The numbers that follow are not calculations or measurements: all are machine-learned estimates of what the specified method would give. Some random noise has been added.

The ML-predicted HSE06 result for the pairing energy (energy cost of separating the pair) for neutral defects of Cd on Al's site next to Te on O's site in theta-Al2O3 (C2/m) is about 1.8 eV.
For the pair binding energy for neutral pair from neutral constituents (energy cost of separating the pair) for an O–vacancy defect pair (Oᵢ–V_O) in orthorhombic HfO₂ (Pca2₁, No. 29), the ML-predicted HSE06 value is 7.5 eV.
The ML-predicted HSE06 prediction for the binding energy (positive if bound) for neutral defects of a vacancy of Zn next to Mn on Zn's site in zinc-blende ZnS (F-43m) is about 3.60 eV.
For a pair made of a Pt interstitial and a substitutional Cl impurity in diamond (carbon), the ML-predicted HSE06 Eb (> 0 is attractive) for neutral pair from neutral constituents is about 3.7 eV.
Modelling substitutional F on the Se site immediately neighbouring substitutional Sn on the W site in single-layer WSe₂ with ML-predicted HSE06, one finds that the binding energy (drop in energy from two distant neutral defects to one neutral pair) is about 2.1 eV.
ML-predicted HSE06 pair binding energy (neutral pair from neutral constituents, energy released on pairing) for the vacancy–B complex (Va$_\text{La}$–B$_\text{i}$) in rhombohedral lanthanum aluminum oxide (#167): 7.25 eV.
In ML-predicted HSE06, the binding energy (positive if they attract) (between neutral defects) associated with interstitial Zn neighboring O-site Se in HfZrO₄ (Pc, #7, ordered mixed crystal) is 0.6 eV.
The ML-predicted HSE06 data give the pairing energy (isolated defects minus complex) for neutral pair from neutral constituents for a defect pair of substitutional silver on the nitrogen site and substitutional sulfur on the oxygen site in disilicon dinitride oxide (Cmc21, No. 36) as 0.5 eV.
With ML-predicted HSE06, the binding energy E_b (neutral pair from neutral constituents, energy released on pairing) for a defect pair of a molybdenum interstitial and a missing oxygen atom (Mo_i–V_O) in C-type Sc2O3 is 1.0 eV.
Next is a pair made of an iron substitutional and a cadmium substitutional in diamond (C), where ML-predicted HSE06 puts the binding energy (positive means attraction) for neutral defects at about 2.47 eV.
If ML-predicted HSE06 is used for a N–Pt defect pair (N_{O}–Pt_{i}) in cubic Y2O3 (Ia-3), the resulting E_bind for neutral pair from neutral constituents (positive = bound) is 3.8 eV.
Evaluating the E$_{bind}$ (> 0 is attractive) for neutral defects for an Al interstitial defect adjacent to a Na interstitial defect in fluorite CeO$_2$ with ML-predicted HSE06 gives 1.0 eV.
Method: ML-predicted HSE06; property: binding energy (positive if they attract) (between neutral defects); structure: Cu_Mo-Mo_i in molybdenite (molybdenum disulphide) (P6_3/mmc); value: about 5.1 eV.
The table lists the ML-predicted HSE06 pair binding energy for the 1NN complex of substitutional Pt on the Mo site with Br on the S sublattice in single-layer MoS₂ (remark: all defects neutral) as 2.6 eV.
With ML-predicted HSE06, the binding energy (energy released when two neutral defects form a neutral pair) for an extra O atom on the monolayer adjacent to Te at a site normally held by Se in single-layer WSe₂ is 0.4 eV.
If ML-predicted HSE06 is used for a Fe-on-Al substitution adjacent to a Cr interstitial defect (Fe(Al)–Cr(i)) in wurtzite AlN, the resulting pair binding energy (neutral pair from neutral constituents, positive = bound) is about 2.2 eV.
The ML-predicted HSE06 result for the association energy (positive means attraction) for neutral pair from neutral constituents of the (Fe$_{i}$ + N$_{i}$) complex in rhombohedral LaAlO$_3$ (R$\bar{3}$c) is 4.0 eV.
